Machine-learning estimates for real and hypothetical materials (not first-principles results):

ML-r2SCAN+rVV10 predicts that C8H8I2CoN4 (I4122, no. 98) has an E(next same-spin CB) − E(lowest CB) of 0.0 eV. ML-r2SCAN predicts that Rb8AmNbO8 (I4/mmm, no. 139) has a reflectance at 550 nm of 11 %. ML-r2SCAN gives SrRh3Cu2 (P6/mmm, no. 191) an ε2 at 1.25 eV excluding the intraband (Drude) term of 47. ML-r2SCAN gives YPdTl (P-62m, no. 189) an ε2 at 1.25 eV excluding the intraband (Drude) term of 24.